Estimates, from a fitted model

# ML-estimated elastic constant C11 [GPa]; ML-estimated heat of formation [eV/atom]; ML-estimated rigidity modulus [GPa]; ML-estimated tensile modulus [GPa]; ML-estimated bulk modulus B [GPa]
Mg₃NiH₈: 90 -0.22 39 96 55
Gd4TiO8: 230 -3.7 71 181 141
Cs2TiSiGe3O11: 160 -2.4 45 118 83
Zr₀.₉C₀.₉₄N₀.₁: 480 -1.1 180 422 232
Ta₃Si₇: 380 -0.46 150 362 192
Sr(PS₃)₂: 45 -0.9 13 33.6 27.9
Ni₀.₉₂Cr₀.₀₈: 270 0.01 90 232 196
BSe₂N₅: 28 0.30 8 20.6 13.3
Co₂DyAl (Fm3̄m): 180 -0.40 59 152 115
MoCu: 320 0.10 80 229 204
SrSiFe: 110 -0.36 30 74 45.6
HoCo₂Tl₂N: 180 -0.32 43 112 109
Cr₀.₇Ru₀.₃: 330 0.03 100 255 229
Rb₀.₁Tl₁.₉O₃: 170 -0.9 35 92 139
Rb₂NaBiCl₆: 35 -1.7 10 25.2 19.5
PbC: 170 0.9 52 124 92
tellurium monoxide: 57 -0.8 24 58 33.5
GdSi12Ru4: 280 -0.49 100 240 174
GaSF: 100 -1.8 29 75 47.2
Ni0.93Rh0.07: 270 -0.01 80 224 192
ScKTe2: 61 -1.4 20 49.0 31.9
Mo₅Co₃: 400 -0.02 100 290 269
V₀.₃₉Cr₀.₆₁ (Im3̄m): 360 -0.03 80 215 201
KGa₀.₀₃B₅.₆₄: 340 -0.15 90 231 125